Surrogate-model predictions

When Lu on the Hf sublattice in the first coordination shell of the Si_O substitutional defect in monoclinic HfO2 (P21/c) is calculated with ML-predicted HSE06 (remark: shallow levels aren't counted), the transition level above valence band (-2/-3) is 3.84 eV.
We ran surrogate HSE06 on Al on W's site next to Ti on W's site in tungstenite (WS2) (P63/mmc) and found that its complex binding energy for total charge -1 is 0.14 eV.
When a single Ge atom replacing Ga with an extra C atom between lattice sites as its nearest neighbour in monoclinic Ga2O3 is calculated with ML-HSE06, the binding energy for E_F pinned at the host's own trapped hole's level is -0.69 eV.
When B_int^-1 in GeO2 (P3121) (α-quartz) is calculated with ML-predicted r2SCAN, the migration barrier is 2.12 eV.
We ran ML-HSE06 on the interstitial Hf atom in charge state +2 in Y3Al5O12 (Ia-3d) (garnet) and found that its migration enthalpy is 1.4 eV.
We ran surrogate HSE06 on a Li atom occupying a Si site paired with a N interstitial in 4H-SiC and found that its binding energy associated with Li_Si(0) + N_i(+1) → Li_Si–N_i(+1) is 2.94 eV.
When Al on the Ga site next to a Co interstitial in CuAu-I ordered InGaAs2 (an ordered alloy) is calculated with ML-predicted HSE06, the reaction energy gain for Al_Ga(0) + Co_i(+2) → Al_Ga–Co_i(+2) is 0.01 eV.
When the K_Ga-Se_As complex in zinc-blende GaAs is calculated with ML-predicted HSE06, the pair binding energy at total charge 0 is 0.87 eV.